AlFe8Sn3Ge4 (space group Fmmm, #69)
functional: ML-DFT (r2SCAN)
G: 60 GPa

Rb4CdU3O12 (space group Im-3m, #229)
functional: ML-DFT (r2SCAN)
low-frequency dielectric constant: 16.1

SnLu2O4 (space group I212121)
functional: ML-DFT (r2SCAN)
G: 45.1 GPa

AlSb/In0.25Al0.75As0.875Sb0.125 on In0.1875Ga0.8125As(001)
functional: ML-HSE06 + spin-orbit coupling
remark: this method failed a lab check
conduction band lineup (In0.25Al0.75As0.875Sb0.125 measured from AlSb): 0.17 eV

GaPO4(01−12) (berlinite type)–Zn(0001) interface
functional: ML-r2SCAN+rVV10 with HSE06 band edges
n-type Schottky barrier: 2.13 eV

tetragonal CaMoO4(001) contacted by hexagonal ZrNi3(10-10)
functional: ML-r2SCAN+rVV10 with HSE06 band edges
remark: this method failed a lab check
n-type Schottky barrier: 0.48 eV

amorphous Si74Sr26 oxide
functional: ML-hybrid DFT (HSE06)
remark: a learned potential made the glass
estimated Eg including tail states: 5.40 eV

Ra2Al2O5 (space group Ima2, #46), substitutional N on the O site (N_{O}), in the growth limit that most favours this defect
functional: ML-r2SCAN with HSE06 band edges
remark: further charges may be stable
formation energy for EF in the middle of the band gap: 1.72 eV